Rough figures, taken from calculations and perturbed at random

When the Ca_Al-Zr_Al pair in alpha-Al2O3 (space group R-3c) is calculated with approximate HSE06, the neutral binding energy is 5.75 eV.
When the F_O-V_O complex in wurtzite ZnO is calculated with approximate HSE06, the binding energy for all-neutral constituents is -0.1 eV.
We ran approximate HSE06 on a single F atom replacing O immediately neighbouring F on the O sublattice in crystalline InGaZnO4, with Ga and Zn ordered in rows and found that its defect-pair binding energy for F_O(+1) + F_O(+1) → F_O–F_O(+2) is -0.41 eV.
We ran approximate HSE06 on C on the O sublattice immediately neighbouring the Mg_Zr substitutional defect in monoclinic ZrO2 (remark: the host may rearrange around C_O–Mg_Zr(+6); C_O–Mg_Zr(+6) may not be converged; C_O(+6) may not be converged) and found that its binding energy of the complex formed via C_O(+6) + Mg_Zr(0) → C_O–Mg_Zr(+6) is 1.78 eV.